InAs0.75Sb0.25/In0.5Al0.25Ga0.25As0.875Sb0.125 on AlP0.5625Sb0.4375(001) was studied in ML-HSE06 + SOC (remark: this method failed a lab check), where its hole barrier from the first layer into the second equals 0.4 eV. Y3Pd on an a-HfO2 substrate was studied in ML-r²SCAN (remark: a learned potential made the glass), where its unrelaxed work of separation equals 3.7 J/m².